Surrogate-model predictions

| Compound | Theory | Remark | Separation work [J/m^2] |
|---|---|---|---|
| P3121 IrGe4(0001) on P63/mmc WS2(0001) | ML-predicted r²SCAN+rVV10 | this method failed a lab check: work of separation | 0.57 |